A fitted model's guesses for real and hypothetical materials:

| Crystal | Functional | Remark | Work of separation W_sep [J/m2] |
|---|---|---|---|
| MnP-type PtSi(111) covered by Cu3Au(111) | ML-r2SCAN+rVV10 | this method failed a lab check | 2.63 |
| γ-LiAlO2-type LiAlO2(100) covered by Na(110) | ML-r2SCAN+rVV10 | this method failed a lab check | 0.25 |
| Mo(110) on NaTaO3(010) (orthorhombic perovskite structure) | ML-r2SCAN+rVV10 | this method failed a lab check | 0.86 |
| N-terminated ε-Fe2N-type Ta2N(−12−11) covered by Bi(0001) | ML-r2SCAN+rVV10 | this method failed a lab check | 1.25 |
| Pb(111) on MoSi2(110) (molybdenum disilicide structure) | ML-r2SCAN+rVV10 | this method failed a lab check | 1.45 |
| rock salt-type NaCl(110) covered by Na(110) | ML-r2SCAN+rVV10 | this method failed a lab check | 0.30 |
| TaN(11−20) (ε-TaN type) covered by Pt3Sn(111) | ML-r2SCAN+rVV10 | this method failed a lab check | 1.94 |
| CrB-type NbB(010) covered by Pd(111) | ML-r2SCAN+rVV10 | this method failed a lab check | 4.88 |
| MnP-type PtSi(210) covered by Tl(0001) | ML-r2SCAN+rVV10 | this method failed a lab check | 1.43 |
| orthorhombic perovskite-type LaInO3(100) covered by Be(0001) | ML-r2SCAN+rVV10 | this method failed a lab check | 1.98 |
| WC-terminated ζ-Fe2N-type W2C(110) covered by Pd(001) | ML-r2SCAN+rVV10 | this method failed a lab check | 4.37 |
| B-terminated aluminium diboride-type TaB2(0001) covered by Bi(0001) | ML-r2SCAN+rVV10 | this method failed a lab check | 0.82 |
| anti-CdI2-type Ta2C(0001) covered by Mg(0001) | ML-r2SCAN+rVV10 | this method failed a lab check | 2.87 |
| FeB-type TiSi(001) covered by Bi(0001) | ML-r2SCAN+rVV10 | this method failed a lab check | 0.89 |
| Au(001) on Sr-ended SrHfO3(101) (orthorhombic perovskite structure) | ML-r2SCAN+rVV10 | this method failed a lab check | 0.96 |
| α-MoB-type WB(110) covered by Zr(0001) | ML-r2SCAN+rVV10 | this method failed a lab check | 4.40 |